Machine-learning estimates for materials that may not exist:

SnNiCuMg3Ca3 (space group Cmm2, No. 35); ML-r2SCAN; plasma energy ħω_p: 3.52 eV
(111)-oriented Os3Nb3C surface (space group Fd-3m, No. 227); an ML model of the study of adsorption in HSE06 (starting from r2SCAN+rVV10's structures); sulfur adsorption energy calculated with the HSE06 hybrid functional: -3.39 eV